Machine-learning estimates for possibly hypothetical materials (not calculations).

F-43m BN(110) on Fd-3m Si(100), fit 3 by ML-r²SCAN+rVV10 (remark: this method failed a lab check) => work of interfacial separation 1.11 J/m²
amorphous Dy2O3 on monolayer WSe2 by ML-r²SCAN with hybrid band edges (remark: a learned potential made the glass; this method failed a lab check; 4f levels left out) => conduction band discontinuity (Dy<sub>2</sub>O<sub>3</sub> minus WSe<sub>2</sub>) 2.51 eV